Task: estimate the ML-DFT-r2SCAN result for Be2InGaSi2N6 (P1).
Answer: optical dielectric constant calculated with r2SCAN 4.81

Task: estimate the ML-DFT-r2SCAN result for Zr2O3(NO3)2 (C2/m).
Answer: high-frequency dielectric constant 3.17

Task: estimate the ML-DFT-r2SCAN result for SrAg$_{2}$SiS$_{4}$ (I222).
Answer: high-frequency dielectric constant 5.76

Task: estimate the ML-DFT-HSE06 result for ZnSc2Ta2O9 (Cmc21).
Answer: high-frequency dielectric constant 4.37

Task: estimate the ML-DFT-HSE06 result for MnIn2SnO6 (R-3).
Answer: high-frequency dielectric constant 4.01

Task: estimate the ML-DFT-r2SCAN result for Sb2O5 (P-3c1).
Answer: high-frequency dielectric constant 4.30

Q: What does ML-DFT-HSE06 give for Pb$_{2}$ZnTeO$_{6}$ (R$\bar{3}$m)?
A: The high-frequency dielectric constant is 5.02.

Q: What does ML-DFT-r2SCAN give for CaZnO$_{2}$ (Pnma)?
A: The high-frequency dielectric constant is 4.02.

Q: What does ML-PBEsol+U give for BaCdGa$_{4}$O$_{8}$ (P$\bar{3}$1m)?
A: The high-frequency dielectric constant is 3.85.

Task: estimate the ML-r²SCAN+U and PBEsol+U result for Ba$_{16}$Mg$_{7}$ZnO$_{32}$ (P$\bar{1}$).
Answer: high-frequency dielectric constant 4.16

Q: What does ML-DFT-r2SCAN give for GeNb2O6 (R3m)?
A: The high-frequency dielectric constant is 5.30.

Task: estimate the ML-r²SCAN0 result for Tm2ThO5 (C2/m).
Answer: high-frequency dielectric constant 3.64

Task: estimate the ML-DFT-r2SCAN result for Ca$_{4}$MoWSe$_{2}$O$_{16}$ (P2$_{1}$/c).
Answer: optical dielectric constant calculated with r2SCAN 3.67

Q: What does ML-HSE06, on the structure from r²SCAN+U give for FeNd4O7 (Cmcm)?
A: The high-frequency dielectric constant is 4.38.

Task: estimate the ML-DFT-HSE06 result for SrLaMnAlO$_{6}$ (P$\bar{1}$).
Answer: high-frequency dielectric constant 5.00

Task: estimate the ML-DFT-r2SCAN result for Ca$_{2}$Bi$_{2}$Te$_{5}$ (P$\bar{3}$m1).
Answer: optical dielectric constant calculated with r2SCAN 12.2